{"formula": "ordered ZnTe0.75Se0.25", "sg": "R3m", "xc": "ML-r2SCAN+rVV10", "largest phonon frequency in the Brillouin zone [1/cm]": 226}
{"formula": "Rb10Tb2Dy3F25 (rubidium terbium dysprosium fluoride)", "sg": "Pnma", "xc": "ML-r2SCAN+rVV10 shifted to the HSE06 gap", "direct absorption onset at α = 1 μm⁻¹ [eV]": 8.7}
{"formula": "C3NbO6", "sg": "C2/m", "xc": "ML-r²SCAN", "hole density-of-states effective mass [m0]": 8}
{"formula": "PdGe4 (palladium germanide)", "sg": "I4/mmm", "xc": "ML-r²SCAN", "imaginary part of the interband dielectric function at 2 eV": 27}
{"formula": "CaBi2O6 (calcium bismuth oxide)", "sg": "P-31m", "xc": "ML-r²SCAN", "hole Fröhlich coupling constant": 5}
{"formula": "SrPd3Ga2", "sg": "P6/mmm", "xc": "ML-r²SCAN", "imaginary part of the interband dielectric function at 3 eV": 6.5}
{"formula": "La10Ga4Sn5O5", "sg": "R-3", "xc": "ML-r²SCAN", "lowest principal unscreened plasma frequency [eV]": 0.8}
{"formula": "CaV4O8", "sg": "C2/m", "xc": "ML-r2SCAN+U", "volume magnetization μ0M [T]": 0.43}